Estimated by a model fitted to DFT

Q: What does ML-predicted r²SCAN+rVV10 give for hexagonal Zr$_{5}$Si$_{3}$ (10$\bar{1}$0) grown on tetragonal AgInS$_{2}$ (110) (remark: this method failed a lab check: work of separation)?
A: The work of interfacial separation is 2.71 J/m².

Q: What does ML-predicted r²SCAN+rVV10 give for cubic Ti$_{2}$C (100) grown on hexagonal Mg (10$\bar{1}$0)?
A: The work of interfacial separation is 1.86 J/m².

Q: What does ML-predicted r²SCAN+rVV10 give for cubic RhSi (100) grown on tetragonal PdHg (101)?
A: The work of interfacial separation is 2.47 J/m².

Task: estimate the ML-predicted r²SCAN+rVV10 result for cubic V$_{3}$Ge (100) grown on trigonal HfTe$_{2}$ (0001).
Answer: work of interfacial separation 1.45 J/m²

Task: estimate the ML-predicted r²SCAN+rVV10 result for rhombohedral RbErS$_{2}$ (0001) grown on cubic Ge (111).
Answer: work of interfacial separation 0.35 J/m²

Task: estimate the ML-predicted r²SCAN+rVV10 result for P-62m TaN(10-11) on Pnma Ca2SiO4(010) (remark: this method failed a lab check: work of separation).
Answer: work of interfacial separation 1.78 J/m²

Task: estimate the ML-predicted r²SCAN+rVV10 result for cubic AuZn (100) grown on rhombohedral MoS$_{2}$ (0001) (remark: this method failed a lab check: work of separation).
Answer: work of interfacial separation 0.91 J/m²

Task: estimate the ML-predicted r²SCAN+rVV10 result for orthorhombic MgB$_{4}$ (100) grown on rhombohedral AlF$_{3}$ (10$\bar{1}$1).
Answer: work of interfacial separation 0.76 J/m²

Task: estimate the ML-predicted r²SCAN+rVV10 result for orthorhombic Ni$_{2}$Si (001) grown on orthorhombic InI (010) (remark: this method failed a lab check: work of separation).
Answer: work of interfacial separation 1.34 J/m²

Task: estimate the ML-predicted r²SCAN+rVV10 result for R-3m PtCoO2(0001) on Pm-3m SrHg(111).
Answer: work of interfacial separation 3.56 J/m²

Q: What does ML-predicted r²SCAN+rVV10 give for fluorite-type DyH$_{2}$ (111) grown on orthorhombic Y$_{3}$Ge$_{5}$ (010)?
A: The work of interfacial separation is 1.46 J/m².

Task: estimate the ML-predicted r²SCAN+rVV10 result for tetragonal TaTe$_{4}$ (100) grown on trirutile-type Bi$_{2}$MgO$_{6}$ (100) (remark: this method failed a lab check: work of separation).
Answer: work of interfacial separation 1.17 J/m²

Q: What does ML-predicted r²SCAN+rVV10 give for tetragonal CdZnTe$_{2}$ (001) [zincblende (100)] grown on orthorhombic Ba$_{2}$PdF$_{6}$ (100)?
A: The work of interfacial separation is 0.89 J/m².

Q: What does ML-predicted r²SCAN+rVV10 give for tetragonal TeO$_{2}$ (110) grown on thortveitite-type In$_{2}$Si$_{2}$O$_{7}$ (010)?
A: The work of interfacial separation is 1.04 J/m².

Task: estimate the ML-predicted r²SCAN+rVV10 result for hexagonal ScTe (10$\bar{1}$0) grown on tetragonal Sn (110).
Answer: work of interfacial separation 0.66 J/m²

Task: estimate the ML-predicted r²SCAN+rVV10 result for cubic CaO (100) grown on orthorhombic perovskite NaMgF$_{3}$ (010).
Answer: work of interfacial separation 0.68 J/m²

Q: What does ML-predicted r²SCAN+rVV10 give for tetragonal TiGa$_{3}$ (101) grown on cubic LaNi$_{2}$ (110)?
A: The work of interfacial separation is 3.03 J/m².

Q: What does ML-predicted r²SCAN+rVV10 give for tetragonal Co$_{2}$B (211) grown on tetragonal ZnF$_{2}$ (101) (remark: this method failed a lab check: work of separation)?
A: The work of interfacial separation is 1.07 J/m².

Task: estimate the ML-predicted r²SCAN+rVV10 result for rhombohedral KErS$_{2}$ (0001) grown on α-NaFeO2-type KBiS$_{2}$ (11$\bar{2}$0).
Answer: work of interfacial separation 0.4 J/m²

Task: estimate the ML-predicted r²SCAN+rVV10 result for hexagonal CaAgAs (10$\bar{1}$0) grown on cubic Li$_{2}$Se (111).
Answer: work of interfacial separation 0.94 J/m²

Q: What does ML-predicted r²SCAN+rVV10 give for cubic GaSb (100) grown on cubic LuNiSb (100)?
A: The work of interfacial separation is 2.21 J/m².

Task: estimate the ML-predicted r²SCAN+rVV10 result for P6/mmm NbB2(0001) on P6/mmm SrPd5(10-10).
Answer: work of interfacial separation 4.8 J/m²

Task: estimate the ML-predicted r²SCAN+rVV10 result for cubic YB$_{12}$ (100) grown on Co2Si-type Ni$_{2}$Ge (100).
Answer: work of interfacial separation 3.33 J/m²

Q: What does ML-predicted r²SCAN+rVV10 give for tetragonal Nb$_{4}$N$_{5}$ (001) grown on face-centered cubic Rh (111)?
A: The work of interfacial separation is 3.2 J/m².

Q: What does ML-predicted r²SCAN+rVV10 give for Pm-3m HoRh(100) on R-3m B6O(01-12) (remark: this method failed a lab check: work of separation)?
A: The work of interfacial separation is 3.68 J/m².

Task: estimate the ML-predicted r²SCAN+rVV10 result for tetragonal HfSiS (001) grown on L12 TmIn$_{3}$ (100).
Answer: work of interfacial separation 1 J/m²

Task: estimate the ML-predicted r²SCAN+rVV10 result for Chevrel-phase Mo$_{3}$Te$_{4}$ (10$\bar{1}$1) grown on cubic SrMg (111).
Answer: work of interfacial separation 1.72 J/m²

Task: estimate the ML-predicted r²SCAN+rVV10 result for cubic Xe (110) grown on cubic ScNiBi (110).
Answer: work of interfacial separation 0.26 J/m²

Task: estimate the ML-predicted r²SCAN+rVV10 result for A15 Cr$_{3}$Si (100) grown on cubic KBr (110) (remark: this method failed a lab check: work of separation).
Answer: work of interfacial separation 0.88 J/m²

Task: estimate the ML-predicted r²SCAN+rVV10 result for tetragonal Sn (100) grown on tetragonal TaAs (001).
Answer: work of interfacial separation 3.1 J/m²

Task: estimate the ML-predicted r²SCAN+rVV10 result for P4/nmm AgLaOS(001) on P-4m2 AlInAs2(112) [zincblende (110)].
Answer: work of interfacial separation 0.97 J/m²

Task: estimate the ML-predicted r²SCAN+rVV10 result for trigonal Co$_{2}$AlSi$_{2}$ (11$\bar{2}$0) grown on cubic PtSn$_{2}$ (110).
Answer: work of interfacial separation 2.18 J/m²